Machine-learning estimates, not calculations

Compound	Theory	Remark	Interfacial work of separation [J/m²]
I4/mmm KrF2(101) on P4/nmm LiOH(001)	surrogate r²SCAN+rVV10	-	0.23
ScSi(111)/Y5Si3(10-10) interface	surrogate r²SCAN+rVV10	-	2.44
TaN(10-10) (P-6m2)/LiF(100) interface	surrogate r²SCAN+rVV10	this method failed a lab check: work of separation	1.01
Ir3Si4(100)/Y2Si2O7(110) interface	surrogate r²SCAN+rVV10	this method failed a lab check: work of separation	1.3